ML-r2SCAN with HSE06 band edges predicts that an YRh2/GaSb (001) stack (remark: this method failed a lab check) has a ΦBn of 0.2 eV.
ML-r2SCAN with HSE06 band edges gives a VN/O-terminated diamond (110) stack (remark: this method failed a lab check) a ΦBn of 3.5 eV.
ML-r2SCAN with HSE06 band edges predicts that H on Si(001) (remark: this method failed a lab check) has a ΦBn of 0.4 eV.
ML-r2SCAN with HSE06 band edges predicts that a HfRh/Si (111) stack, with segregated Y (remark: this method failed a lab check) has a ΦBn of 0.4 eV.
ML-r2SCAN with HSE06 band edges gives a Sb/c-BN (110) stack (remark: this method failed a lab check) a ΦBn of 2.4 eV.
ML-r2SCAN with HSE06 band edges gives a RuZn3/α-Ga2O3 (0001) stack (remark: this method failed a lab check) a ΦBn of 1.2 eV.
ML-r2SCAN with HSE06 band edges gives a Ca5Si3/6H-SiC (000-1) stack (remark: this method failed a lab check) a ΦBn of 2.1 eV.
ML-r2SCAN with HSE06 band edges gives a HfOs/ZnO (000-1) stack (remark: this method failed a lab check) a ΦBn of 0.2 eV.
ML-r2SCAN with HSE06 band edges predicts that a Ca5Si3/O-terminated diamond (110) stack (remark: this method failed a lab check) has a ΦBn of 2.9 eV.
ML-r2SCAN with HSE06 band edges gives a PtSi/F-terminated diamond (001) stack (remark: this method failed a lab check) a ΦBn of 1.6 eV.
ML-r2SCAN with HSE06 band edges predicts that an Y5Sn3/AlGaAs2 (001) stack (remark: this method failed a lab check) has a ΦBn of 0.6 eV.
ML-r2SCAN with HSE06 band edges predicts that Hf3Ge2 on SiGe(001) (remark: this method failed a lab check) has a ΦBn of 0.5 eV.